Machine-learning estimates, not calculations

Crystal; System; Method; Remark; Result
monoclinic HfO2; P on the O sublattice and one O atom in an interstitial position side by side; ML-predicted HSE06; shallow levels aren't counted; thermodynamic charge transition level (+5/+3) from the valence band 1.44 eV
α-quartz SiO2; nearest-neighbor pair of interstitial K and interstitial H; ML-predicted HSE06; shallow levels aren't counted; transition level above valence band (0/-2) 7.69 eV
Hf0.5Zr0.5O2 in hafnia's polar orthorhombic form, with Hf and Zr in alternate (001) planes; Cr_i defect directly beside one Zn atom in place of a host Hf atom; ML-predicted HSE06; shallow levels aren't counted; +4/+2 thermodynamic level (from VBM) 1.07 eV
3C-SiC; Cl_C-V_C complex; ML-predicted HSE06; shallow levels aren't counted; transition level above valence band (+1/0) 2.21 eV